Values estimated by a neural network for materials that may not exist (not first-principles results):

an ML model of a learned potential gives amorphous Si33.6Zn3.3O47.9N15.1 a volumetric mass density of 2.6 g/cm^3. an ML model of a learned potential predicts that amorphous Si23.9Ti5.8Al4.4O65.9 has a volumetric mass density of 2.4 g/cm^3. an ML model of a learned potential gives amorphous Sc15.2Si11Ta8.3O65.5 a volumetric mass density of 4.4 g/cm^3. an ML model of a learned potential gives amorphous Si26.5La7.3Mg1O65.1 a volumetric mass density of 3.1 g/cm^3. an ML model of a learned potential gives amorphous silicon-arsenic-selenium-sulfur (19 at.% Si, 25 at.% As, 5 at.% Se and 51 at.% S) a volumetric mass density of 2.4 g/cm^3. an ML model of a learned potential gives amorphous As10Ge16Se37S37 a volumetric mass density of 3.2 g/cm^3. an ML model of a learned potential predicts that amorphous silicon-arsenic-tellurium-selenium (11 at.% Si, 21 at.% As, 59 at.% Te and 9 at.% Se) has a volumetric mass density of 4.9 g/cm^3. an ML model of a learned potential gives amorphous Si69Al31 oxynitride with 8% N a volumetric mass density of 2.4 g/cm^3. an ML model of a learned potential gives amorphous Si32Sb15As11Te42 a volumetric mass density of 4.7 g/cm^3. an ML model of a learned potential predicts that amorphous Ga30.2La12.9O41.6N15.4 has a volumetric mass density of 5.1 g/cm^3. an ML model of a learned potential predicts that amorphous Ta19.1Al6.6Si5.6O68.8 has a volumetric mass density of 5.3 g/cm^3. an ML model of a learned potential gives amorphous Si31Y4.9Sc1.9O42.3N19.9 a volumetric mass density of 3.0 g/cm^3. an ML model of a learned potential predicts that amorphous Ge18Ga3As3Te70Se6 has a volumetric mass density of 5.3 g/cm^3. an ML model of a learned potential predicts that amorphous Mg23.2Si15.7Ta2.5O53.9N4.7 has a volumetric mass density of 3.2 g/cm^3. an ML model of a learned potential gives amorphous Ge oxynitride with 35% N a volumetric mass density of 3.8 g/cm^3. an ML model of a learned potential gives amorphous Si24.7Al10.6Ta2.7O42.2N19.8 a volumetric mass density of 3.1 g/cm^3. an ML model of a learned potential predicts that amorphous germanium-antimony-tellurium-selenium (12 at.% Ge, 27 at.% Sb, 26 at.% Te and 35 at.% Se) has a volumetric mass density of 5.2 g/cm^3. an ML model of a learned potential gives amorphous As85Mg15 oxide a volumetric mass density of 3.5 g/cm^3. an ML model of a learned potential gives amorphous Mg18Si13.9Al9O59.2 a volumetric mass density of 2.7 g/cm^3. an ML model of a learned potential predicts that amorphous silicon-antimony-selenium-sulfur (18 at.% Si, 24 at.% Sb, 41 at.% Se and 17 at.% S) has a volumetric mass density of 3.8 g/cm^3. an ML model of a learned potential gives amorphous germanium-silicon-arsenic-sulfur (2 at.% Ge, 4 at.% Si, 40 at.% As and 54 at.% S) a volumetric mass density of 2.9 g/cm^3. an ML model of a learned potential predicts that amorphous Sb92Sc8 oxide has a volumetric mass density of 4.3 g/cm^3. an ML model of a learned potential gives amorphous Al60Y40 oxynitride with 28% N a volumetric mass density of 4.0 g/cm^3. an ML model of a learned potential gives amorphous phosphorus-tellurium-selenium-sulfur (34 at.% P, 55 at.% Te, 2 at.% Se and 9 at.% S) a volumetric mass density of 4.9 g/cm^3.